Neural-network predictions for known or invented materials (not calculations)

ML-HSE run on Sn(OH)Br (space group No. 160), bromine vacancy (remark: further charges may be stable) finished: acceptor ionization energy (0/−) = 2.53 eV
ML-r2SCAN+rVV10 run on glassy 53.2HfO2–15.8Ta2O5–10.8Al2O3–20.3ZrO2 (mol%) (remark: a learned potential made the glass) finished: formation energy per atom = -3.45 eV atom⁻¹